Sc3Pt4Al7 (Cmmm) was studied in ML-r2SCAN meta-GGA, where its absorption cross section per unit volume of a small sphere in water from 700 to 1350 nm equals 4.71 μm²/μm³. Within ML-r2SCAN meta-GGA, Ca2NiSc3Ga4 (P-6) is found to have an absorption cross section per unit volume of a small sphere in water from 700 to 1350 nm of 5.72 μm²/μm³. SrTiSn4 (I4/mcm) was studied in ML-r2SCAN meta-GGA, where its absorption cross section per unit volume of a small sphere in water from 700 to 1350 nm equals 4.50 μm²/μm³. Within ML-r2SCAN meta-GGA, Heusler TiPd2In is found to have an absorption cross section per unit volume of a small sphere in water from 700 to 1350 nm of 6.64 μm²/μm³. Within ML-r2SCAN meta-GGA, Nd5Nb2HgTe6S4 (P3m1) is found to have an absorption cross section per unit volume of a small sphere in water from 700 to 1350 nm of 3.89 μm²/μm³. Within ML-r2SCAN meta-GGA, TiCo3Rh3W2 (R-3m) is found to have an absorption cross section per unit volume of a small sphere in water from 700 to 1350 nm of 3.08 μm²/μm³. ScV5Au4 (P4/mmm) was studied in ML-r2SCAN meta-GGA, where its absorption cross section per unit volume of a small sphere in water from 700 to 1350 nm equals 5.71 μm²/μm³. Within ML-r2SCAN meta-GGA, Sc4NiPt2Rh (Pmm2) is found to have an absorption cross section per unit volume of a small sphere in water from 700 to 1350 nm of 6.02 μm²/μm³. Dy3Mn2Ni4Ge12Rh6 (P31m) was studied in ML-r2SCAN meta-GGA, where its absorption cross section per unit volume of a small sphere in water from 700 to 1350 nm equals 5.05 μm²/μm³. Hf3Ti2Ir3 (P63/mcm) was studied in ML-r2SCAN meta-GGA, where its absorption cross section per unit volume of a small sphere in water from 700 to 1350 nm equals 4.08 μm²/μm³. Within ML-r2SCAN meta-GGA, Mg6SiSn3Mo2Rh5 (R-3m) is found to have an absorption cross section per unit volume of a small sphere in water from 700 to 1350 nm of 5.27 μm²/μm³. YAg2N2 (I4/mmm) was studied in ML-r2SCAN meta-GGA, where its absorption cross section per unit volume of a small sphere in water from 700 to 1350 nm equals 13.9 μm²/μm³. Within ML-r2SCAN meta-GGA, Th6PdAu5 (Cmmm) is found to have an absorption cross section per unit volume of a small sphere in water from 700 to 1350 nm of 4.47 μm²/μm³. Ti2MnGe2 (P4/mbm) was studied in ML-r2SCAN meta-GGA, where its absorption cross section per unit volume of a small sphere in water from 700 to 1350 nm equals 5.52 μm²/μm³. Within ML-r2SCAN meta-GGA, Sc2ZrGe2 (P4/mbm) is found to have an absorption cross section per unit volume of a small sphere in water from 700 to 1350 nm of 6.79 μm²/μm³. Within ML-r2SCAN meta-GGA, Nb6RhZn (Pm-3) is found to have an absorption cross section per unit volume of a small sphere in water from 700 to 1350 nm of 2.64 μm²/μm³. Hf2MoRu (P4/mmm) was studied in ML-r2SCAN meta-GGA, where its absorption cross section per unit volume of a small sphere in water from 700 to 1350 nm equals 5.88 μm²/μm³. Within ML-r2SCAN+rVV10, Na6As3Te2S (C2/m) is found to have an absorption cross section per unit volume of a small sphere in water from 700 to 1350 nm of 6.20 μm²/μm³. Within ML-r2SCAN meta-GGA, G-phase Ti6Co7Al16 is found to have an absorption cross section per unit volume of a small sphere in water from 700 to 1350 nm of 4.79 μm²/μm³. LuSc6FeNi6 (Cmmm) was studied in ML-r2SCAN meta-GGA, where its absorption cross section per unit volume of a small sphere in water from 700 to 1350 nm equals 7.66 μm²/μm³. Within ML-r2SCAN meta-GGA, TiAu3Al2 (P-3m1) is found to have an absorption cross section per unit volume of a small sphere in water from 700 to 1350 nm of 4.78 μm²/μm³. YAl3Si2C8 (I4/mmm) was studied in ML-r2SCAN meta-GGA, where its absorption cross section per unit volume of a small sphere in water from 700 to 1350 nm equals 8.59 μm²/μm³. DyPtGe (Pnma) was studied in ML-r2SCAN meta-GGA, where its absorption cross section per unit volume of a small sphere in water from 700 to 1350 nm equals 7.43 μm²/μm³. Within ML-r2SCAN meta-GGA, Sr2Y2Al5Zn15 (Pm) is found to have an absorption cross section per unit volume of a small sphere in water from 700 to 1350 nm of 3.72 μm²/μm³. Ba2Au3P (Pmm2) was studied in ML-r2SCAN meta-GGA, where its absorption cross section per unit volume of a small sphere in water from 700 to 1350 nm equals 8.60 μm²/μm³. Ba2Pd4Cu3 (Cmce) was studied in ML-r2SCAN meta-GGA, where its absorption cross section per unit volume of a small sphere in water from 700 to 1350 nm equals 5.26 μm²/μm³. Within ML-r2SCAN meta-GGA, Zr2Ni2Sn (Immm) is found to have an absorption cross section per unit volume of a small sphere in water from 700 to 1350 nm of 5.50 μm²/μm³. Within ML-r2SCAN meta-GGA, ZnIn2Cu3Ni3Ir9 (P-3m1) is found to have an absorption cross section per unit volume of a small sphere in water from 700 to 1350 nm of 3.41 μm²/μm³. Ga4Ir2PtZn (R-3m) was studied in ML-r2SCAN meta-GGA, where its absorption cross section per unit volume of a small sphere in water from 700 to 1350 nm equals 4.91 μm²/μm³. Within ML-r2SCAN meta-GGA, Y2Pd3CoGe4 (P-4m2) is found to have an absorption cross section per unit volume of a small sphere in water from 700 to 1350 nm of 6.07 μm²/μm³. Nb4CoRh (P4/mmm) was studied in ML-r2SCAN meta-GGA, where its absorption cross section per unit volume of a small sphere in water from 700 to 1350 nm equals 3.28 μm²/μm³. Within ML-r2SCAN meta-GGA, Ba2Pd6BiSb (R-3m) is found to have an absorption cross section per unit volume of a small sphere in water from 700 to 1350 nm of 7.48 μm²/μm³.